NaNbTeO6 (space group P-31c) by ML-r²SCAN → CBM effective mass 0.89 m_0